Formula, Space group, System, Functional, Remark, Result
a-Nb-Pb-Te-Si-O (cation ratio Nb:Pb:Te:Si = 41:27:24:8), -, -, ML-DFT-r2SCAN, a learned potential made the glass, static relative permittivity ε_r 21.9
CsHSeO4, P21/c, -, ML-DFT-r2SCAN, -, effective mass of electrons 0.63 m0
interface between a-Ta0.9Hf0.1O2.45 and monolayer WSe2, -, -, ML-r2SCAN with hybrid band edges, a learned potential made the glass; this method failed a lab check, "conduction band offset (CBO, Ta0.9Hf0.1O2.45 minus WSe2) 0.32 eV"
a-(Te0.54Ti0.46)O2, -, -, ML-r2SCAN+rVV10, a learned potential made the glass, Young's modulus (Y) 63 GPa
Cu2PdGe4, No. 12, -, ML-DFT-r2SCAN, -, formation energy 0.00 eV per atom
K0.5Ag0.5NbO3/KTaO3 on SrTiO3(001), -, -, an ML model of a dielectric-dependent hybrid + SOC, this method failed a lab check, valence band offset of K0.5Ag0.5NbO3 with respect to KTaO3 0.71 eV
ScIr on GaN(10-10), -, -, ML-r2SCAN with HSE06 band edges, this method failed a lab check, Schottky barrier Φ_n 0.65 eV
Hf-ended SrHfO3 (010) (orthorhombic perovskite type)–TiN (001) interface, -, -, ML-r2SCAN+rVV10 with HSE06 band edges, -, Schottky barrier Φ_n 1.50 eV
IrMgGe, No. 216, -, ML-DFT-r2SCAN, -, predicted E_g 0.00 eV
IrPaS4, No. 2, (001) face, ML-r2SCAN+rVV10, -, ionization energy 5.99 eV
junction between Hg0.6875Cd0.3125S0.0625Se0.9375 and CdSeTe (Te content 50%) on a (001) CdSe0.6875Te0.3125 substrate, -, -, ML-HSE06 + SOC, this method failed a lab check, valence band offset of Hg0.6875Cd0.3125S0.0625Se0.9375 with respect to CdSe0.5Te0.5 0.00 eV
K(110) on LaInO3(100) (orthorhombic perovskite structure), -, -, ML-r2SCAN+rVV10, this method failed a lab check, work of separation 0.83 J m⁻²
V8O9, C2/m, (20-3) surface, ML-DFT-r2SCAN, -, surface energy 1.46 J m⁻²
Co3BeY10Sb2, No. 188, (11-22) face, ML-DFT-r2SCAN, -, surface energy 1.05 J m⁻²
Sr2SnTe3, Immm, at 300 K, ML-r2SCAN+rVV10, -, lattice thermal conductivity κ_l in the absence of isotopic disorder 2.44 W/m-K
amorphous As23Si77, -, -, ML-r2SCAN+D3, a learned potential made the glass, predicted gap without tail states 1.71 eV
NbNdO4, No. 15, -, ML-r2SCAN+U, -, effective mass of electrons 1.61 m0
a-HfO2–crystalline TaV interface, -, -, ML-DFT-r2SCAN, a learned potential made the glass; this method failed a lab check, EWF 3.81 eV
Mn9Al4Zn3Rh16, R3m, -, ML-DFT-r2SCAN, -, rigidity modulus 94 GPa
amorphous Y60Ti22Sb18 oxide, -, -, ML-DFT-HSE06, a learned potential made the glass, predicted bandgap with tail states 4.49 eV
AuSbCl6, No. 2, -, ML-r2SCAN+rVV10, -, valence-band hole effective mass 3.3 m0
CoCu2Ir2Pd6Rh3, P4mm, -, ML-DFT-r2SCAN, -, rigidity modulus 91 GPa
"a-HfO2–Mo3Sr interface, interfacial oxygen 2 nm⁻²", -, -, ML-DFT-r2SCAN, a learned potential made the glass, ideal work of separation with unrelaxed surfaces 2.75 J m⁻²
junction between ZnMgTe (Zn content 75%) and InAsSb (Sb content 12.5%) on a (110) InAs substrate, -, -, ML-HSE06 + SOC, this method failed a lab check, valence band offset of Zn0.75Mg0.25Te with respect to InAs0.875Sb0.125 -0.41 eV